Neural-network predictions for real and hypothetical materials (not first-principles results):

ML-DFT (r2SCAN) run on GeHf2S7Sc5 (space group P-1, triclinic) finished: ρ(300 K) = 36.2 micro-ohm cm
ML-DFT (PBEsol) run on Dy2MgSn2 (space group P4/mbm) finished: ρ(300 K) = 37.0 micro-ohm cm
ML-DFT (r2SCAN) run on Li-Pt-In compound Li2Pt2In (space group C2/c, monoclinic) finished: ρ(300 K) = 11.0 micro-ohm cm
ML-DFT (r2SCAN) run on orthorhombic GeNi2 finished: ρ(300 K) = 21.1 micro-ohm cm
ML-DFT (r2SCAN) run on Re3C4 (space group Immm) finished: ρ(300 K) = 14.3 micro-ohm cm
ML-DFT (r2SCAN) run on indium gallium telluride (In2GaTe4) (space group R-3m, rhombohedral) finished: ρ(300 K) = 111 micro-ohm cm
ML-PBEsol+SOC run on AlCa4Ge4Pt (space group P4/mbm, tetragonal) finished: ρ(300 K) = 61 micro-ohm cm
ML-DFT (PBEsol) run on Ca-La-Ga-Rh compound CaLaGa2Rh (space group P2_1/c, monoclinic) finished: ρ(300 K) = 109 micro-ohm cm
ML-PBEsol+SOC run on AmCePo6 (space group Amm2, orthorhombic) finished: ρ(300 K) = 51 micro-ohm cm
ML-DFT (r2SCAN) run on Sc-Al-Fe compound Sc4Al15Fe8 (space group Imma, orthorhombic) finished: ρ(300 K) = 57 micro-ohm cm
ML-DFT (PBEsol) run on Mn-Rh-Fe compound Mn3Rh2Fe2 (space group P4/ncc, tetragonal) finished: ρ(300 K) = 42.6 micro-ohm cm
ML-DFT (r2SCAN) run on gold antimonide (Au7Sb3) (space group Immm, orthorhombic) finished: ρ(300 K) = 31.6 micro-ohm cm
ML-PBEsol+SOC run on La-Tl-Bi-Ru compound La5Tl2Bi3Ru5 (space group F-43m, cubic) finished: ρ(300 K) = 210 micro-ohm cm
ML-DFT (r2SCAN) run on Y-Ag-In compound YAg2In (space group I-4m2, tetragonal) finished: ρ(300 K) = 20.7 micro-ohm cm
ML-DFT (r2SCAN) run on Hf2MnCo5B2 (space group P4/mbm) finished: ρ(300 K) = 40.8 micro-ohm cm
ML-DFT (r2SCAN) run on nickel silicide (NiSi) (space group P6_3/mmc, hexagonal) finished: ρ(300 K) = 6.9 micro-ohm cm